Estimated by a model fitted to DFT

Task: estimate the ML-HSE06 hybrid DFT result for a substitutional copper impurity at the gallium site next to a substitutional sodium impurity at the gallium site in GaAs.
Answer: binding energy (positive if they attract) (Cu_Ga(0) + Na_Ga(-1) → Cu_Ga–Na_Ga(-1)) 0.43 eV

Q: What does surrogate HSE06 hybrid DFT give for a substitutional hafnium impurity at the tungsten site next to interstitial beryllium in 2H-WS2 (P6_3/mmc, hexagonal)?
A: The binding energy (positive if they attract) (Hf_W(-2) + Be_i(+2) → Hf_W–Be_i(0)) is 2.24 eV.

Task: estimate the ML-estimated HSE06 hybrid DFT result for a silicon-on-carbon antisite defect next to the carbon vacancy in 4H-SiC.
Answer: binding energy (positive if they attract) (Si_C(0) + v_C(-2) → Si_C–v_C(-2)) 1.37 eV

Q: What does ML-HSE06 hybrid DFT give for C on S's site next to a vacancy of S in zinc-blende ZnS (F-43m)?
A: The binding energy (positive if they attract) (C_S(-2) + v_S(0) → C_S–v_S(-2)) is 0.47 eV.

Q: What does ML-estimated HSE06 hybrid DFT give for a substitutional strontium impurity at the silicon site next to interstitial hydrogen in β-Si3N4?
A: The binding energy (positive if they attract) (between neutral defects) is 4.33 eV.

Task: estimate the ML-HSE06 hybrid DFT result for a substitutional titanium impurity at the zirconium site next to interstitial hydrogen in ZrHfO4 (Pc, monoclinic) (modeled as an ordered alloy).
Answer: binding energy (positive if they attract) (Ti_Zr(-1) + H_i(+1) → Ti_Zr–H_i(0)) 0.47 eV

Task: estimate the surrogate HSE06 hybrid DFT result for Ni on Sc's site next to interstitial H in cubic Sc2O3 (Ia-3).
Answer: binding energy (positive if they attract) (Ni_Sc(+1) + H_i(+1) → Ni_Sc–H_i(+2)) 0.1 eV

Q: What does ML-HSE06 hybrid DFT give for a substitutional arsenic impurity at the oxygen site next to a substitutional niobium impurity at the hafnium site in monoclinic HfO2 (P2_1/c, monoclinic)?
A: The binding energy (positive if they attract) (Fermi level at mid-gap) is 0.94 eV.

Q: What does surrogate HSE06 hybrid DFT give for a substitutional sodium impurity at the aluminum site next to a substitutional phosphorus impurity at the aluminum site in AlN?
A: The binding energy (positive if they attract) (Fermi level at the valence band's top) is 0.38 eV.

Q: What does estimated HSE06 hybrid DFT give for a substitutional lithium impurity at the yttrium site next to interstitial fluorine in cubic Y2O3?
A: The binding energy (positive if they attract) (between neutral defects) is 1.52 eV.

Q: What does estimated HSE06 hybrid DFT give for interstitial Fe next to interstitial H in β-Ga2O3 (C2/m)?
A: The binding energy (positive if they attract) (Fe_i(+2) + H_i(+1) → Fe_i–H_i(+3)) is -0.6 eV.

Q: What does ML-estimated HSE06 hybrid DFT give for a substitutional beryllium impurity at the zinc site next to a substitutional magnesium impurity at the zinc site in ZnSe?
A: The binding energy (positive if they attract) (between neutral defects) is 0.08 eV.

Q: What does surrogate HSE06 hybrid DFT give for a substitutional oxygen impurity at the nitrogen site next to interstitial carbon in GaN?
A: The binding energy (positive if they attract) (O_N(+1) + C_i(0) → O_N–C_i(+1)) is 0.35 eV.

Q: What does ML-HSE06 hybrid DFT give for a substitutional silver impurity at the germanium site next to a substitutional carbon impurity at the silicon site in zincblende SiGe (modeled as an ordered alloy)?
A: The binding energy (positive if they attract) (Ag_Ge(-2) + C_Si(0) → Ag_Ge–C_Si(-2)) is 0.6 eV.

Task: estimate the ML-predicted HSE06 hybrid DFT result for a substitutional selenium atom next to interstitial manganese in Si.
Answer: binding energy (positive if they attract) (between neutral defects) 1.05 eV

Task: estimate the surrogate HSE06 hybrid DFT result for an oxygen-on-germanium antisite defect next to a substitutional strontium impurity at the germanium site in alpha-quartz GeO2 (P3_121, trigonal).
Answer: binding energy (positive if they attract) (Fermi level at mid-gap) 2.34 eV